# Estimates from a network trained on simulations for real and hypothetical materials

junction between In<sub>0.0625</sub>Al<sub>0.6875</sub>Ga<sub>0.25</sub>Sb and In<sub>0.5</sub>Ga<sub>0.5</sub>As<sub>0.875</sub>Sb<sub>0.125</sub> on InP(001) / ML-HSE06 with spin–orbit coupling (remark: this method failed a lab check) / conduction-band edge of In<sub>0.5</sub>Ga<sub>0.5</sub>As<sub>0.875</sub>Sb<sub>0.125</sub> above that of In<sub>0.0625</sub>Al<sub>0.6875</sub>Ga<sub>0.25</sub>Sb: -0.85 eV
junction between In<sub>0.0625</sub>Ga<sub>0.9375</sub>N and Al<sub>0.6875</sub>Ga<sub>0.3125</sub>N on In<sub>0.125</sub>Ga<sub>0.875</sub>N(10−10) / ML-HSE06 with spin–orbit coupling (remark: this method failed a lab check) / conduction-band edge of Al<sub>0.6875</sub>Ga<sub>0.3125</sub>N above that of In<sub>0.0625</sub>Ga<sub>0.9375</sub>N: 0.80 eV
junction between In<sub>0.3125</sub>Ga<sub>0.6875</sub>As<sub>0.0625</sub>Sb<sub>0.9375</sub> and Al<sub>0.25</sub>Ga<sub>0.75</sub>Sb on GaSb(001) / ML-HSE06 with spin–orbit coupling (remark: this method failed a lab check) / conduction-band edge of Al<sub>0.25</sub>Ga<sub>0.75</sub>Sb above that of In<sub>0.3125</sub>Ga<sub>0.6875</sub>As<sub>0.0625</sub>Sb<sub>0.9375</sub>: 0.38 eV
junction between In<sub>0.25</sub>Ga<sub>0.75</sub>As<sub>0.6875</sub>Sb<sub>0.3125</sub> and InP on InAs(001) / ML-HSE06 with spin–orbit coupling (remark: this method failed a lab check) / conduction-band edge of InP above that of In<sub>0.25</sub>Ga<sub>0.75</sub>As<sub>0.6875</sub>Sb<sub>0.3125</sub>: 0.23 eV